Values estimated by a neural network for known or invented materials (not simulated directly)

ML-r2SCAN meta-GGA gives amorphous In38Rb37Si25 oxide (remark: a learned potential made the glass) a low-frequency dielectric constant of 10.0.
ML-r2SCAN meta-GGA predicts that amorphous Sr–Al–H (72 at.% Sr, 12 at.% Al and 16 at.% H, 2.069 g/cc) (remark: a learned potential made the glass) has a low-frequency dielectric constant of 13.9.
ML-r2SCAN meta-GGA gives amorphous Hf-Sc-Al-O-N (cation ratio Hf:Sc:Al = 93:4:3, N/(N+O) = 0.9) (remark: a learned potential made the glass) a low-frequency dielectric constant of 25.9.
ML-r2SCAN meta-GGA predicts that amorphous Zn81Al10Ga9 oxide (remark: a learned potential made the glass) has a low-frequency dielectric constant of 11.6.